Q: What does ML-r²SCAN+U give for Cr3(Mo2O7)2 (P21/c)?
A: The formation energy per atom is -2.13 eV per atom.

Task: estimate the ML-r²SCAN+D3 result for melt-quenched amorphous As₁₇Ga₁₃Ge₁₀Se₆₀ (remark: a learned potential made the glass).
Answer: ΔE_form -0.24 eV per atom

Task: estimate the ML-r²SCAN result for an isolated Rh solute atom in hexagonal Al (P6₃/mmc).
Answer: solution energy referenced to the solute's elemental chemical potential -2.20 eV

Q: What does ML-r²SCAN give for rhombohedral HfIr₃Si₇ (R-3c)?
A: The formation energy per atom is -0.62 eV per atom.